Machine-learning estimates (not simulated directly):

Calculations on the (201) surface of Sr3GeN2 (P4/mbm) with ML-r²SCAN yield a vacuum work function of 2.34 eV.